ML estimates for real and hypothetical materials (not first-principles results)

ML-r²SCAN+rVV10 with HSE06 band edges run on rhombohedral Al4C3 (0001)/rhombohedral ZnSnF6 (01-12) heterointerface finished: valence offset (film less substrate) = 5.8 eV
ML-r²SCAN+rVV10 with HSE06 band edges run on F-43m InAs(100) on Fm-3m CeO2(111) finished: valence offset (film less substrate) = 2.6 eV
ML-r²SCAN+rVV10 with HSE06 band edges run on tetragonal PrOBr (001)/tetragonal Bi2OS2 (001) heterointerface (remark: 4f levels left out) finished: valence offset (film less substrate) = -2.2 eV
ML-r²SCAN+rVV10 with HSE06 band edges run on hexagonal PrBr3 (10-10)/cubic BaSnO3 (100) heterointerface (remark: 4f levels left out) finished: valence offset (film less substrate) = -0.4 eV